{"compound": "KZn(CO3)(OH)", "space_group": "#31", "system": "at 300 K", "method": "ML-r2SCAN", "lattice thermal diffusivity [mm²/s]": 0.56}
{"compound": "LaNiGaGe2", "space_group": "#119", "method": "ML-r2SCAN", "resistivity times mean free path along best axis [×10⁻¹⁶ Ω m²]": 22.4}
{"compound": "Na3OI", "space_group": "P63/mmc", "method": "ML-r2SCAN", "predicted gap slope with log volume [eV]": -3.34}
{"compound": "Pa(SO4)2Cl", "space_group": "P-3m1", "method": "ML-r2SCAN shifted to the HSE06 gap", "refractive index at 589 nm": 2.00}